Task: estimate the ML-r2SCAN result for NiCoMg (P4/nmm).
Answer: interband imaginary permittivity ε″ at 0.5 eV 60

Q: What does ML-r2SCAN give for Co3 Fe6 Ir12 Ni2 Ta9 (No. 65)?
A: The interband imaginary permittivity ε″ at 0.5 eV is 63.

Task: estimate the ML-r2SCAN result for Ba2AuAl2 (C2/c).
Answer: interband imaginary permittivity ε″ at 0.5 eV 39.5

Task: estimate the ML-r2SCAN result for Ga1 Hf1 Ir1 Ni1 (No. 216).
Answer: interband imaginary permittivity ε″ at 0.5 eV 71

Task: estimate the ML-r2SCAN result for Mn1 Ni8 Ru7 Sb1 (No. 189).
Answer: interband imaginary permittivity ε″ at 0.5 eV 143

Task: estimate the ML-r2SCAN result for Ru2PtGa4 (I4/mmm).
Answer: interband imaginary permittivity ε″ at 0.5 eV 41.3

Task: estimate the ML-r2SCAN result for Ga2 S4 Sn1 Tb1 (No. 10).
Answer: interband imaginary permittivity ε″ at 0.5 eV 7.7

Task: estimate the ML-r2SCAN result for Ca5 Cu3 Ir1 (No. 11).
Answer: interband imaginary permittivity ε″ at 0.5 eV 63

Task: estimate the ML-r2SCAN result for Al4GaAs10 (R3m).
Answer: interband imaginary permittivity ε″ at 0.5 eV 10.7

Task: estimate the ML-r2SCAN result for La4Al6ZnGaRh8 (P1).
Answer: interband imaginary permittivity ε″ at 0.5 eV 79

Task: estimate the ML-r2SCAN result for Sr2Cu3Zn4Al (P-4m2).
Answer: interband imaginary permittivity ε″ at 0.5 eV 94

Q: What does ML-r2SCAN give for As3 Co10 La2 P3 (No. 189)?
A: The interband imaginary permittivity ε″ at 0.5 eV is 42.5.